# ML estimates for possibly hypothetical materials (not simulated directly)

When Te incorporated on the O sublattice (Te_O) in CsHf4O7N in Cm is calculated with ML-hybrid DFT (HSE06) (remark: further charges may be stable), the (-1/0) thermodynamic transition level above the valence band edge is 4.06 eV. When Si vacancy in Li5La4Si4O16F in I-4 is calculated with ML-r²SCAN with HSE06 band edges (remark: further charges may be stable), the (-1/0) thermodynamic transition level above the valence band edge is 2.62 eV. We ran ML-hybrid DFT (HSE06) on N incorporated on the O sublattice (N_O) in quartz-type aluminum arsenate (remark: further charges may be stable) and found that its (-1/0) thermodynamic transition level above the valence band edge is 3.66 eV. When N incorporated on the Bi sublattice (N_Bi) in Ti2Ni2AlBi in I-42d is calculated with ML-hybrid DFT (HSE06) (remark: further charges may be stable), the (-1/0) thermodynamic transition level above the valence band edge is 0.38 eV. When Tl incorporated on the Pb sublattice (Tl_Pb) in Pb3GeO5 in P21 is calculated with ML-DD-RSH-CAM (remark: further charges may be stable), the (-1/0) thermodynamic transition level above the valence band edge is 1.25 eV. When V on Al's site in SrAl2O4 in P21 is calculated with ML-hybrid DFT (HSE06) (remark: further charges may be stable), the (-1/0) thermodynamic transition level above the valence band edge is 5.35 eV. We ran ML-r²SCAN with HSE06 band edges on N incorporated on the S sublattice (N_S) in FeSbS in P21/c (remark: further charges may be stable) and found that its (-1/0) thermodynamic transition level above the valence band edge is 0.90 eV. When Al incorporated on the Zr sublattice (Al_Zr) in Cs2ZrW3O12 in C2 is calculated with ML-r²SCAN with HSE06 band edges (remark: further charges may be stable), the (-1/0) thermodynamic transition level above the valence band edge is 1.30 eV. When Zn incorporated on the Sc sublattice (Zn_Sc) in scandium vanadate in I41/a is calculated with ML-hybrid DFT (HSE06) (remark: further charges may be stable), the (-1/0) thermodynamic transition level above the valence band edge is 0.59 eV. We ran ML-hybrid DFT (HSE06) on Co incorporated on the In sublattice (Co_In) in InGa7N8 in Cm (remark: further charges may be stable) and found that its (-1/0) thermodynamic transition level above the valence band edge is 1.63 eV. We ran ML-r²SCAN with HSE06 band edges on Ge vacancy in ZnB2GeN4 in I-42m (remark: further charges may be stable) and found that its (-1/0) thermodynamic transition level above the valence band edge is 1.86 eV. We ran ML-DFT (r2SCAN) on As incorporated on the Si sublattice (As_Si) in disilicon dinitride oxide in Cmc21 (remark: further charges may be stable) and found that its (-1/0) thermodynamic transition level above the valence band edge is 3.57 eV.